Approximate values from a learned model for real and hypothetical materials.

[an ML model of a dielectric-dependent hybrid+SOC] CaSnO3/Sr0.5Pb0.5SnO3, (001) orientation, at the in-plane lattice constant of LaLuO3 (remark: this method failed a lab check): band offset VBM(first layer) − VBM(second layer) = -0.92 eV
[ML-r²SCAN+rVV10] AgZnInTe3 (C2221): estimated E_gap = 0.81 eV
[ML-DFT (r2SCAN)] Fe5O8 (F-43m), (100) surface plane: work function = 5.54 eV
[ML-r²SCAN+rVV10] amorphous Al69Hf27As4 oxide (remark: a learned potential made the glass): formation energy E_f = -3.31 eV per atom
[ML-r²SCAN+rVV10] RuAl(110) on VN(001) (rock salt structure) (remark: this method failed a lab check): ideal work of separation (W_sep) = 2.50 J m-2
[ML-DFT (r2SCAN)] SrNiGe (P63/mmc), Ni and Ge on each other's sites, charge: 0: total energy change on exchanging the positions of two nearby atoms = 1.62 eV
[ML-DFT (r2SCAN)] KNaGeF6 (Pnma): conduction-band effective mass = 0.69 m₀
[ML-r²SCAN+rVV10 with HSE06 band edges] Ru(0001)/CeO2(111) (fluorite structure) interface: ΦBn = 0.82 eV
[ML-r²SCAN+rVV10] Im-3m K(110) on Fm-3m NaCl(100) (remark: this method failed a lab check): separation work = 0.12 J m-2
[ML-r²SCAN+rVV10 with HSE06 band edges] MgCdSn2As4 (I-4), lithium on the magnesium site (Li(Mg)) (remark: further charges may be stable): (0/−1) defect level above the top of the valence band = 0.01 eV
[ML-r²SCAN+rVV10] bilayer VNi2Te3 (remark: this method failed a lab check): interfacial work of separation = 0.357 J m-2
[ML-r²SCAN, quasi-harmonic to first order] B2TaNbO8 (C2): average linear CTE at room temperature (r2SCAN) = 4.6 ppm/°C
[ML-DFT (r2SCAN)] YCu5Au7 (Cm): plasma frequency ωp = 4.71 eV
[ML-HSE06+SOC] InAsP (P content 75%)/AlAsSb (Sb content 12.5%), (110) orientation, at the in-plane lattice constant of GaAs (remark: this method failed a lab check): band offset CBM(second layer) − CBM(first layer) = 0.29 eV
[ML-r²SCAN+rVV10] Ba3LaMg2Ti2N8 (P-4m2): estimated E_gap = 0.00 eV
[ML-DFT (r2SCAN)] Ca3Pd8Au (R3m), (01-15) surface plane: γ_surf = 1.27 J m-2
[ML-DFT (r2SCAN)] YRh2Bi2 (P21/m): estimated E_gap = 0.00 eV
[ML-DFT (r2SCAN)] Pu2IrO6 (Pc) (remark: without LO-TO splitting): highest phonon wavenumber at q = 0 (without LO–TO splitting) = 658 1/cm
[ML-r²SCAN+rVV10] Cu2As4Se3Ni2 (2L) (remark: this method failed a lab check): interfacial work of separation = 0.448 J m-2
[ML-DFT (r2SCAN)] Ru2NiB (Pnma), (031) surface plane: work function = 4.95 eV
[ML-r²SCAN+rVV10] glassy 51.6Al2O3-43.8TiO2-4.7Ta2O5 (mol%) (remark: a learned potential made the glass): volumetric mass density = 3.85 g/cm^3
[ML-DFT (r2SCAN)] Lu(OH)Se (P21/m), neutral vacancy on the lutetium sublattice (V(Lu)), in the lutetium-rich limit: ΔEf = 8.59 eV
[ML-r²SCAN+U] BiCr2WO8 (Cmmm): shear modulus G = 99 GPa
[ML-DFT (r2SCAN)] Ag (P63/mmc), dilute Ti solute: heat of solution with respect to the pure elemental solute = 0.63 eV
[ML-DFT (r2SCAN)] LaZr4ScSb2Ru2 (P4/nmm), neutral vacancy on the lanthanum sublattice (V(La)), in the lanthanum-rich limit: ΔEf = 2.67 eV
[ML-DFT (r2SCAN)] RuO2 on an InAlAs2(001) substrate: specific interfacial energy = -3.39 J m-2
[ML-DFT (r2SCAN)] Ba6Zn2GaAg3 (Imm2): plasma frequency ωp = 2.15 eV
[ML-DFT (r2SCAN)] La2Ir3CuSb4 (P-4m2): estimated E_gap = 0.00 eV
[ML-DFT (r2SCAN)] Cs2Li3InO4 (Ibam), (001) surface: γ_surf = 0.39 J m-2
[ML-r²SCAN+U+rVV10] InCrBr6 (C2): hole eff. mass = 2.65 m₀
[ML-DFT (r2SCAN)] amorphous SiO2/HfO2 stack with an oxide layer whose cations are 50% holmium and 50% tungsten (remark: a learned potential made the glass; this method failed a lab check; the HfO2 is largely crystalline): threshold voltage shift = -0.187 V
[ML-DFT (r2SCAN)] Cu2SiS3 (Cmc21), (010) surface plane: IP = 5.26 eV